Approximate values from a learned model for possibly hypothetical materials.

With ML-r2SCAN and r2SCAN+rVV10, we obtain for Cs2ZrSe3 in P222_1, No. 17 a static dielectric constant of 9.2.

Calculations on Ca2CrVO6 in P2_1/c, No. 14 with ML-r2SCAN+U, with HSE06's ε∞ yield a static dielectric constant of 39.9.

With ML-DFT (r2SCAN), we obtain for SrVO2(AsO4) in P-62m a static dielectric constant of 13.5.

Calculations on RhPO4 in Cmcm, No. 63 with ML-DFT (r2SCAN) yield a static dielectric constant of 8.0.

Calculations on CaPtCl6 in I4_122, No. 98 with ML-r2SCAN and r2SCAN+rVV10 yield a static dielectric constant of 5.42.

Calculations on Zn6Fe2Sn2Bi2O21 in Cm, No. 8 with ML-PBEsol+U yield a static dielectric constant of 20.5.

Calculations on BaGeSi3O9 in Ama2, No. 40 with ML-DFT (r2SCAN) yield a static dielectric constant of 7.6.

Calculations on SbMoF6 in R-3, No. 148 with ML-r2SCAN+U and HSE06 yield a static dielectric constant of 12.2.

With ML-r2SCAN and PBEsol+U, we obtain for MgCdS2 in I2_12_12_1, No. 24 a static dielectric constant of 7.9.

With ML-DFT (r2SCAN), we obtain for BiPO4 in P2_1/c, No. 14 a static dielectric constant of 40.3.

With ML-r2SCAN and r2SCAN+rVV10, we obtain for HgMg2Se2S in Cmc2_1, No. 36 a static dielectric constant of 9.5.

Calculations on CaCd2Se3 in Cc, No. 9 with ML-DFT (r2SCAN) yield a static dielectric constant of 8.5.

With ML-DFT (r2SCAN), we obtain for BaCu2O3 in I41/amd a static dielectric constant of 12.8.

Calculations on LuTi5O10 in P2_1/m, No. 11 with ML-r2SCAN+U and HSE06 yield a static dielectric constant of 25.4.

Calculations on RbPrTe4 in P4/nbm, No. 125 with ML-r2SCAN and r2SCAN+rVV10 yield a static dielectric constant of 12.0.

With ML-DFT (r2SCAN), we obtain for KRbSrF4 in P-1 a static dielectric constant of 6.41.